Surrogate-model predictions

| Crystal | Space group | Case | Functional | Result |
|---|---|---|---|---|
| wurtzite AlN | - | mobile interstitial As in the +3 charge state | estimated r2SCAN | activation energy for migration 1.63 eV |
| monoclinic HfO2 | - | substitutional Be on the Hf sublattice diffusing with a Hf vacancy in charge state -6 | ML-estimated HSE06 | activation energy for migration 1.92 eV |
| GaAs | - | +2 state of interstitially diffusing Ni, zinc-blende | estimated HSE06 | hopping barrier for long-range diffusion 0.75 eV |
| Si | Fd-3m | Li hopping via vacancies, diamond-cubic, on Si's site, paired with a vacancy of Si, charge -1 | ML-estimated r2SCAN | activation energy for migration 1.7 eV |
| Cu2O | - | Ru_i, q = +1, cuprite | surrogate r2SCAN | migration barrier 0.75 eV |
| InP | F-43m | K migration by the interstitial mechanism, zinc-blende, charge +1 | surrogate HSE06 | migration barrier 1.12 eV |
| hafnon, HfSiO4 | - | interstitial C atom carrying total charge 0 | ML-r2SCAN | rate-limiting migration barrier 1.62 eV |
| ZnTe | F-43m | Ti migration by the interstitial mechanism, zinc-blende, charge 0 | estimated HSE06 | hopping barrier for long-range diffusion 1.22 eV |
| 3C-SiC | - | +3 state of diffusing N interstitials | ML-estimated HSE06 | kinetic barrier to long-range diffusion 2.63 eV |
| bixbyite Y2O3 | - | diffusing B interstitials, q = +3 | surrogate r2SCAN | diffusion barrier 2 eV |
| TaN | - | B on N moving with a neighbouring V_N, WC-type | estimated r2SCAN | rate-limiting migration barrier 4.26 eV |
| zinc-blende GaP | - | +3 state of Lu on interstitial sites | ML-r2SCAN | energy barrier for diffusion (excluding formation) 1.8 eV |